Output of a DFT surrogate for materials that may not exist.

crystal; symmetry; case; method; remark; result
Fm-3m LiI(100) deposited on Fm-3m CaF₂(111), fit 3; -; -; ML-r²SCAN+rVV10; this method failed a lab check; work of separation 0.37 J/m²
A15 W; -; dilute Hf impurity; ML-r2SCAN; -; heat of solution from its element 0.24 eV
crystalline Re₃Cr on a HfO₂ substrate; -; -; ML-r2SCAN; "a learned potential made the glass; this method failed a lab check"; effective work function 4.28 eV
ordered CuIn₀.₅Ga₀.₅TeSe; C2, monoclinic; Mg on the In site; ML-r²SCAN+rVV10 with HSE06 band edges; further charges may be stable; transition level above valence band (0/-1) 0.03 eV
KInO₂; P6₃/mmc, hexagonal; -; ML-HSE06; -; electronic permittivity 3.46
BPS4; I222; F on S's site; ML-r²SCAN+rVV10 with HSE06 band edges; further charges may be stable; transition level above valence band (0/-1) 1.59 eV
C₂₀H₄₀CuN₆O₈; P-1, triclinic; -; ML-r²SCAN+rVV10; -; shear modulus 6.8 GPa
In₀.₅Al₀.₂₅Ga₀.₂₅As/Al₀.₀₆₂₅Ga₀.₉₃₇₅P₀.₁₂₅Sb₀.₈₇₅ interface on AlSb(110); -; -; ML-HSE06 + spin-orbit coupling; this method failed a lab check; electron barrier from the first layer into the second 0.60 eV
Ca₃Hf on a SiO₂ substrate; -; -; ML-r2SCAN; a learned potential made the glass; unrelaxed work of separation 3.18 J/m²
enargite-type Cu₃PSe₄; -; interstitial S; an ML model of the study of a defect (r²SCAN, against HSE06's band edges); further charges may be stable; defect's formation energy in mid-gap, under the growth that favours it 2.20 eV
K₃SrTeCl₃; I4mm, tetragonal; -; ML-PBE0; without LO-TO splitting; highest zone-center phonon 201 cm⁻¹
CaBe₂As₂(105) surface; I4/mmm, tetragonal; -; ML-r²SCAN+rVV10; -; surface energy 0.69 J/m²
Mg₃Mn₃BiAs₂(100) surface; P4₂/nnm, tetragonal; -; ML-r²SCAN+rVV10; -; work function 3.90 eV
HfNi; Cmcm; (001) surface; ML-r2SCAN; -; work function 4.02 eV
ErZnPO; R-3m, rhombohedral; Er_Zn–Zn_Er double antisite, charge: 0; ML-r2SCAN; -; energy to exchange two nearby atoms 4.33 eV
Ba2Ga2SiO7; P21; (11-1) surface; ML-r2SCAN; -; surface energy 0.93 J/m²